Estimates, from a fitted model

For each compound: ML-estimated bandgap [electron volts]; ML-estimated Debye temperature [kelvin]; ML-estimated total thermal conductivity [W m⁻¹ K⁻¹]; ML-estimated ΔH_f [eV/atom]
ZrPCl: 1.4, 270, 5.3, -1.7
GeAsTe3: 0.64, 180, 0.8, -0.09
HoPdSb: 0.21, 270, 2.7, -1.2
Ga1.9Al0.1Se2O7: 4.7, 310, 2.3, -1.5
Ge2Os: 0.38, 380, 6.1, -0.10
CeYS3 (space group Pnma): 1.4, 300, 1.3, -2.4
Co1.93Mn0.07O3: 1.4, 560, 12, -1.3
La3InGe0.01Si0.49S7: 2.7, 280, 0.9, -1.9
Sb0.02Se2Si0.98: 1.8, 160, 4.0, -0.58
Na2V3As4O17: 2.1, 450, 3.1, -1.9
MnMg(GeN2)2: 2.8, 570, 12, -0.60
Gd0.1Yb0.9ClO: 4.5, 270, 3.3, -3.4
Tm2O2(CN2): 4.7, 310, 5.6, -2.4
Lu0.29Pr0.71VO4: 3.4, 390, 5.4, -3.1
Y0.1Al0.9N: 5.1, 790, 6.5, -1.6
Fe2S3: 0.8, 380, 5.1, -0.54